Surrogate-model predictions for materials that may not exist (not calculations):

ML-r2SCAN run on tetragonal ordered CdTe0.5S0.5 [I-42d] finished: formation energy per atom = -0.66 eV atom⁻¹
ML-r2SCAN run on monoclinic AuMoMnO6 [C2/c] finished: formation energy per atom = -1.47 eV atom⁻¹
ML-r²SCAN+rVV10 run on Cu3Au(111) on SrF2(111) (fluorite structure) (remark: this method failed a lab check) finished: separation work = 0.46 J m-2
ML-r²SCAN+rVV10 run on OsB2(110) with a Cr(110) overlayer (remark: this method failed a lab check) finished: separation work = 4.68 J m-2
ML-r²SCAN and HSE06 run on monoclinic CrKP2O5S2 [C2] finished: high-frequency dielectric constant = 3.07
ML-r2SCAN run on orthorhombic WIr3Ga2Ti2Hf3 [Cmmm] finished: plasma frequency = 2.92 eV
ML-r²SCAN+rVV10 run on SiC(110) [F-43m]/GaAs(110) stack (remark: this method failed a lab check) finished: ideal work of separation (W_sep) = 1.93 J m-2
ML-r2SCAN run on ZrSi2 on InAlAs2(110) finished: areal energy density of the interface = 0.56 J m-2
ML-r²SCAN+rVV10 run on P-3m1 SiTe2(0001) on P63/mmc Hf(10-11) (remark: this method failed a lab check) finished: ideal work of separation (W_sep) = 2.86 J m-2
ML-r2SCAN run on UCrAs [I4/mmm], (112) surface finished: work function φ = 3.54 eV
ML-r²SCAN, from the Fermi surface run on orthorhombic PtCoMg [Cmcm] finished: average plasma frequency = 4.60 eV
ML-r2SCAN run on monoclinic AgMg2La6 [C2/m] finished: B_0 = 30.4 GPa
ML-r2SCAN run on (10-10) trigonal Ca2K2Ge2O7 surface [P-31m] finished: IP = 4.36 eV
ML-r²SCAN+rVV10 run on Sr9ZrTi2O3 [Immm] finished: shear modulus of elasticity = 20.4 GPa
ML-r2SCAN run on RbSrAsS4 [P21/m], (10-1) surface finished: IP = 4.88 eV
ML-r2SCAN run on (010) monoclinic PuRbP2S7 surface [P2_1/c], from the bulk band edges finished: IP = 4.97 eV